ML estimates for real and hypothetical materials (not simulated directly).

[ML-r2SCAN+rVV10] P-4m2 AlGaAs2(100) [zincblende (110)] on P63mc AlN(0001)A, fit 3: interface dipole = 0.49 eV
[ML-r2SCAN+rVV10] chalcopyrite CuInTe₂(110) on a yellow TlI(010) substrate: interface dipole = 0.64 eV
[ML-r2SCAN+rVV10] cubic BaSe(100) on a hexagonal AlN(0001)A substrate: interface dipole = -0.79 eV
[ML-r2SCAN+rVV10] Fm-3m HfN(100) on R-3m CuFeO2(01-12): interface dipole = -2.48 eV
[ML-r2SCAN+rVV10] B2 NdZn(100) on an orthorhombic Ag₂O₃(010) substrate: interface dipole = -2.67 eV
[ML-r2SCAN+rVV10] antifluorite Rh₂P(110) on a cubic SrF₂(111) substrate: interface dipole = 1.12 eV
[ML-r2SCAN+rVV10] tetragonal SrO₂(001) on a zircon-type CaCrO₄(101) substrate: interface dipole = 0.32 eV
[ML-r2SCAN+rVV10] fcc Cu(100) on a hexagonal WSe₂(0001) substrate, fit 2: interface dipole = 0.44 eV
[ML-r2SCAN+rVV10] cubic SrO(100) on a cubic CoCr₂O₄(100) substrate: interface dipole = -2.46 eV
[ML-r2SCAN+rVV10] cubic TiN(100) on a tetragonal Pb₂ZrTiO₆(100) [perovskite (110)] substrate, fit 3: interface dipole = -0.78 eV
[ML-r2SCAN+rVV10] Fm-3m ScB12(100) on P-3m1 SrMg2Bi2(10-11), fit 3: interface dipole = 1.55 eV
[ML-r2SCAN+rVV10] I4/mmm WSi2(001) on Fd-3m ZnRh2O4(100): interface dipole = -0.74 eV